Estimated by a model fitted to DFT

Formula; Theory; Remark; Result
NdHg (110) (Pm-3m)/MnAs (10-10) (P63/mmc) interface; estimated r2SCAN+rVV10; -; interface separation energy 1.8 J m-2
ZnSnO3 (11-20) (R3c)/GdGaO3 (001) (Pnma) interface; estimated r2SCAN+rVV10; -; interface separation energy 2.9 J m-2
Ni2B (112) with an Ag (001) overlayer; estimated r2SCAN+rVV10; this method has passed no lab check, and failed one on pairs that react; work of interfacial separation per unit area 2.6 J m-2
Ba4Ta2O9 (0001) (P63/m)/CaCrO4 (110) (I41/amd) interface; estimated r2SCAN+rVV10; -; interface separation energy 0.7 J m-2
Cr2AlC (10-10) (P63/mmc)/BaTiO3 (11-20) (R3m) interface; estimated r2SCAN+rVV10; this method failed a lab check: work of separation; interface separation energy 1.1 J m-2
InSb (111)A (F-43m)/SnS (100) (Pnma) interface; estimated r2SCAN+rVV10; -; interface separation energy 0.4 J m-2
I4/mcm W5Si3(101) on P21/c MoO2(100); estimated r2SCAN+rVV10; -; interface separation energy 2.5 J m-2
LaSF (001) (P4/nmm)/SrTiO3 (100) (Pm-3m) interface; estimated r2SCAN+rVV10; -; interface separation energy 0.9 J m-2
YIr2 (100) (Fd-3m)/Ca2GeO4 (100) (Pnma) interface; estimated r2SCAN+rVV10; this method failed a lab check: work of separation; interface separation energy 1.5 J m-2
ZnGeN2 (100) (Pna21)/B6As (01-12) (R-3m) interface; estimated r2SCAN+rVV10; -; interface separation energy 3.5 J m-2
TaNi3 (010) (Pmmn)/Mg (10-10) (P63/mmc) interface; estimated r2SCAN+rVV10; -; interface separation energy 3.4 J m-2
NbIr (101) (P4/mmm)/ThGe (100) (Fm-3m) interface; estimated r2SCAN+rVV10; -; interface separation energy 3 J m-2
TbHg (100) (Pm-3m)/In (110) (I4/mmm) interface; estimated r2SCAN+rVV10; -; interface separation energy 2.2 J m-2
Mo2N (001) (I41/amd)/LaB6 (111) (Pm-3m) interface; estimated r2SCAN+rVV10; -; interface separation energy 2.2 J m-2
As2Se3 (010) (P21/c)/AlSb (110) (F-43m) interface; estimated r2SCAN+rVV10; -; interface separation energy 0.5 J m-2
Ba2OTe (001) (P4/nmm)/SiO2 (110) (I-42d) interface; estimated r2SCAN+rVV10; -; interface separation energy 1.6 J m-2